Wherever a method is named below, the value is a machine-learned estimate of what it would give, not a calculation or measurement. Some random noise has been added.

Estimated binding energy of the complex (neutral defects, energy cost of separating the pair) for the Si–Al complex (SiN–AlB) in h-BN (surrogate HSE06 hybrid DFT): about 0.6 eV.
In surrogate HSE06 hybrid DFT, the stepwise interstitial binding energy associated with an interstitial Zr atom bound to a cluster of two Zn substituted next to a vacancy in α-Ge (remark: all defects neutral) is about 2.4 eV.
The value we adopt for the surrogate r²SCAN+rVV10 relaxed film-substrate work of separation of Ti (0001) deposited over 0.60 ML of O on NbO (110) (remark: this method has passed no lab check, and failed one on pairs that react) is 3.1 J m-2.
In the surrogate HSE06 hybrid DFT description of the Sr_Al–B_La complex in rhombohedral perovskite AlLaO₃, the E_b (neutral defects, > 0 is attractive) is 2.5 eV.
Surrogate r²SCAN+rVV10 predicts the relaxed work of separation for α-cristobalite-type SiO2 (111) covered first with H at an areal density of 8.6 nm^-2 and then with Rh (111) (remark: this method failed a lab check: a work of adhesion's change between two substrates) to be 0.71 J m-2.
Entry for a complex of a La vacancy defect and Mo incorporated on the La sublattice in A-lanthanum(III) oxide: surrogate HSE06 hybrid DFT association energy for neutral pair from neutral constituents (energy cost of separating the pair) = about 1.8 eV.
With the surrogate r2SCAN meta-GGA functional, the segregation energy (best interface site versus semiconductor bulk, negative values favour pile-up) for the In_Si substitutional defect at the Y0.8Sr0.2O1.4/Si (100) interface (remark: an idealized interface; a learned potential made the glass) works out to -0.13 eV.
The value we adopt for the surrogate HSE06 hybrid DFT pair binding energy for neutral defects (positive = bound) of substitutional Br on the O site neighboring the In vacancy in cubic In2O3 is 5.3 eV.
In the surrogate r2SCAN meta-GGA description of Ta (110) in contact with Ta2O5 (100) across an interface containing 10.0 Cl atoms per square nanometre (remark: not checked against measurements), the relaxed work of adhesion is 0.1 J m-2.
With the surrogate HSE06 hybrid DFT functional, the neutral-pair binding energy for the Mn adatom next to an adsorbed Ru atom in 1L MoS2 works out to 1.7 eV.
The value we adopt for the surrogate r2SCAN meta-GGA segregation energy (negative when the best interface site is more stable than a site inside the semiconductor) of an interface between Ni3Sn4 (relaxed from COD 2106093) and Si (100) containing Sb substituting for Si (remark: an idealized interface) is -1.1 eV.
For the separation energy per unit area (after relaxation, impurity kept on the side that minimizes the energy) of a layer of Al (111) on a substrate of TaB (101) with 4.2 atoms of N per square nanometre sandwiched between them (remark: not checked against measurements), surrogate r2SCAN meta-GGA yields 2.46 J m-2.
Surrogate r2SCAN meta-GGA puts the segregation energy (negative when the best interface site is more stable than a site inside the semiconductor) for a single Ti interstitial at the boundary between SiGe (110) and a film of NbPt2 (remark: an idealized interface) at about -2.52 eV.
